Formula; Space group; Method; Remark; Result
NaTaO3–SrTiO3 heterointerface, coherently strained to (001)-oriented CaTiSe3; -; an ML model of a dielectric-dependent hybrid with spin–orbit coupling; this method failed a lab check; hole barrier from the first layer into the second -0.62 eV
a-AlSiON (23.1 at.% Al, 18.9 at.% Si, 29.6 at.% O and 28.5 at.% N); -; ML-r²SCAN+rVV10; a learned potential made the glass; Young's modulus 185 GPa
tetragonal Pt2Si(112)/rhombohedral InSe(0001); -; ML-r²SCAN+rVV10 with HSE06 band edges; this method failed a lab check; electron barrier 0.05 eV
NiCO3; P321; ML-HSE06; -; electronic permittivity 3.27